Formula	Symmetry	System	Method	Remark	Result
tetragonal NdGdY14O24	P-42_1m	Y(i) defect, at the defect's most favorable μ limit	ML-r2SCAN with HSE06 band edges	further charges may be stable	defect formation energy at mid-gap -0.89 eV
double perovskite Ca2AlNbO6	-	Li(i) defect	an ML model of the study of a defect (r2SCAN, against HSE06's band edges)	further charges may be stable	E_form (mid-gap Fermi level, growth conditions favoring the defect) 0.21 eV
orthorhombic bismuth triselenide (Bi2Se3)	Pnma	N(Se) defect, at the defect's most favorable μ limit	ML-r2SCAN+rVV10 with HSE06 band edges	further charges may be stable	defect formation energy at mid-gap 2.88 eV
CaCdTe2	I-42d	Cd on Ca's site, in the growth that favours it most	ML-r2SCAN+rVV10 with HSE06 band edges	further charges may be stable	defect formation energy at mid-gap 0.03 eV